Estimates from a network trained on simulations:

Task: estimate the ML-HSE06 hybrid DFT result for K₂Na₄Ti₃O₉ (P3) (remark: without LO-TO splitting).
Answer: highest zone-center phonon frequency 869 cm-1